Formula, Symmetry, Theory, Remark, Result
Ag₇Nb₇Ba₇Te₂S₃₄, No. 62, ML-r2SCAN+rVV10, -, "average LTC at 300 K excluding isotope scattering, from r2SCAN Boltzmann transport calculations 0.62 W/(m·K)"
"cubic ZnTe (100) with a tetragonal Ta₅Ge₃ (110) overlayer, lattice match 2", -, ML-r2SCAN+rVV10, this method failed a lab check, interfacial work of separation 2.01 J/m^2
scandium aluminum oxide (Sc₆Al₂O), No. 225, ML-DFT-r2SCAN, -, average linear thermal expansion coefficient at 300 K 11.1 ppm/K
SrMn₂O₈, No. 70, ML-DFT-HSE06, -, estimated bandgap energy 2.25 eV
MgZn2SeS2, P1, ML-r2SCAN+rVV10, -, bulk modulus 69 GPa
Mn-Nb-V-Bi compound Mn₂Nb₃V₃Bi₂, No. 11, ML-DFT-r2SCAN, -, formation energy -0.02 eV per atom
scandium palladium lead germanide (Sc₂Pd₄PbGe), No. 123, ML-DFT-r2SCAN, -, bulk modulus 129 GPa
"amorphous In–Lu–O (36 at.% In, 4 at.% Lu and 60 at.% O)", -, ML-r2SCAN+rVV10, a learned potential made the glass, formation energy -1.98 eV per atom